Learned estimates of DFT results for materials that may not exist (not first-principles results)

We ran ML-DFT-HSE06 on TiMoF₆ [R3̄m] and found that its predicted band gap is 2.16 eV.

When MgGd₂O₄ [Pnma] is calculated with ML-DFT-HSE06, the predicted band gap is 5.06 eV.

We ran ML-DFT-HSE06 on CaB₂C₂ [P4/mbm] and found that its predicted band gap is 0.66 eV.

We ran ML-DFT-HSE06 on Na2DyPuSe4 [P2/m] (remark: 4f levels left out) and found that its predicted band gap is 2.06 eV.

When AuRhCr₂Mn₂S₈ [P6₃mc] is calculated with ML-DFT-HSE06, the predicted band gap is 0.32 eV.

We ran ML-DFT-HSE06 on Rb₂Ni(SO₄)₂·6H₂O [P2₁/c] and found that its predicted band gap is 6.33 eV.

When TiPaU₂O₈ [R3̄m] is calculated with ML-DFT-HSE06, the predicted band gap is 0.43 eV.

We ran ML-DD-r2SCANH with spin-orbit coupling on ZnMn₂SrS₄ [P2/c] and found that its predicted band gap is 3.31 eV.

When Li3Sr2NbN4 [Pnnm] is calculated with ML-DFT-HSE06, the predicted band gap is 3.43 eV.

When AlNaC [P4/nmm] is calculated with ML-DFT-HSE06, the predicted band gap is 2.26 eV.

When CuAg₂KTe₂ [C2/m] is calculated with ML-DFT-HSE06, the predicted band gap is 0.96 eV.

When BeBCN3 [P63/m] is calculated with ML-DFT-HSE06, the predicted band gap is 3.32 eV.